Values estimated by a neural network (not calculations)

[ML-r²SCAN+rVV10] Mg3Al4Zn4Se13 (C2/c, monoclinic): elastic constant C12 = 35 GPa
[ML-r2SCAN] AuTi4S8 (F-43m): elastic constant C12 = 51 GPa
[ML-r2SCAN] SrCa6Zn4GeAs (P-3m1, trigonal): elastic constant C12 = 23 GPa
[ML-r2SCAN] Mg2AgAl (P63/mmc): elastic constant C12 = 53 GPa
[ML-r2SCAN] Ba3Mg2Au4Zn2 (P-3m1, trigonal): elastic constant C12 = 40 GPa
[ML-r²SCAN+rVV10] AgSeS2O8 (C2/m, monoclinic): elastic constant C12 = 25 GPa
[ML-r²SCAN+rVV10] Ca3GaSb (C2/m, monoclinic): elastic constant C12 = 22 GPa
[ML-r2SCAN] Y6Er9Ag10 (P-3, trigonal): elastic constant C12 = 50 GPa
[ML-r2SCAN] Ca4YScN4 (P-3m1, trigonal): elastic constant C12 = 49 GPa
[ML-r2SCAN] Cr3WS8 (R-3m, rhombohedral): elastic constant C12 = 40 GPa
[ML-r2SCAN] SrMgAl7Pd (R-3, rhombohedral): elastic constant C12 = 47 GPa
[ML-r²SCAN+rVV10] Sc3YS6 (R-3, rhombohedral): elastic constant C12 = 54 GPa
[ML-r2SCAN] Ba5Zn5Si (P-6m2, hexagonal): elastic constant C12 = 19 GPa
[ML-r2SCAN] CaLaNi10 (Pmmm, orthorhombic): elastic constant C12 = 102 GPa
[ML-r2SCAN] Mn15Ga2WO22 (P-1): elastic constant C12 = 110 GPa
[ML-r2SCAN] SnMg4Ag4 (I4/m, tetragonal): elastic constant C12 = 47 GPa
[ML-r2SCAN] Pt3Cu3Zn2 (Pmmm, orthorhombic): elastic constant C12 = 160 GPa
[ML-r2SCAN] Mg3In4Sn (C2/m, monoclinic): elastic constant C12 = 36 GPa
[ML-r2SCAN] YMgNiPt (F-43m, cubic): elastic constant C12 = 96 GPa
[ML-r2SCAN] MgZn4O5 (P3m1, trigonal): elastic constant C12 = 124 GPa
[ML-r²SCAN+rVV10] NH4VO2(HPO4) (Pca21): elastic constant C12 = 27 GPa
[ML-r2SCAN] CoAlAu2 (Cmmm, orthorhombic): elastic constant C12 = 132 GPa
[ML-r2SCAN] Zr3RhPt2ZnAl2 (Amm2, orthorhombic): elastic constant C12 = 145 GPa
[ML-r2SCAN] ZrAu3Zn2 (P-3m1, trigonal): elastic constant C12 = 120 GPa